# A fitted model's guesses for real and hypothetical materials (not calculations)

| compound | space group | theory | remark | result |
|---|---|---|---|---|
| CrSn(BO3)2 | P-1, #2 | ML-HSE06 | - | ε_∞ 3.44 |
| AlAs/In0.875Ga0.125P on GaAs(110) | - | ML-HSE06+SOC | this method failed a lab check | valence band offset ΔE_v (positive if lower in In0.875Ga0.125P) -0.26 eV |
| BaCu2Ga | R-3m, #166 | ML-PBEsol | - | compression modulus 57 GPa |
| SrGeO3/LaAlxSc1−xO3 (x = 0.5), pseudomorphic on GdScO3(001) | - | an ML model of a dielectric-dependent hybrid+SOC | this method failed a lab check | valence band offset ΔE_v (positive if lower in LaAl0.5Sc0.5O3) 0.10 eV |
| LaGe–GaAs(001) interface | - | ML-r2SCAN with HSE06 band edges | this method failed a lab check | barrier height Φ_Bn 0.31 eV |
| Ti3BeB4C | Amm2 | ML-r²SCAN | - | E_form -0.93 eV per atom |
| ZnTe(110) [F-43m] deposited on BaF2(110) [Fm-3m] | - | ML-r2SCAN+rVV10 | this method failed a lab check | interface separation energy 0.46 J m⁻² |
| YMg5Ta2Ga3O16 | P1, #1 | ML-r²SCAN | - | valence-band hole effective mass 5.2 m₀ |